Neural-network predictions for materials that may not exist (not simulated directly)

With ML-hybrid DFT (HSE06), we obtain for WCaLi4O6 (C2, No. 5) a predicted bandgap of 4.9 eV.
With ML-hybrid DFT (HSE06), we obtain for Ag6VAlCl10 (P4322, No. 95) a predicted bandgap of 1.4 eV.
With ML-hybrid DFT (HSE06), we obtain for VTiO3 (R3c, No. 161) a predicted bandgap of 1.4 eV.
With ML-hybrid DFT (HSE06), we obtain for TiZn2O3 (P-6m2, No. 187) a predicted bandgap of 0.0 eV.
Calculations on Ca3SrGeTe2 (C2, No. 5) with ML-hybrid DFT (HSE06) yield a predicted bandgap of 1.5 eV.
Calculations on La2CuSeS3 (R-3m, No. 166) with ML-hybrid DFT (HSE06) yield a predicted bandgap of 0.0 eV.
Calculations on AlOF (Cmmm) with ML-hybrid DFT (HSE06) yield a predicted bandgap of 6.9 eV.
Calculations on Pb3AgBa2N3O2 (P4/mmm, No. 123) with ML-hybrid DFT (HSE06) yield a predicted bandgap of 0.0 eV.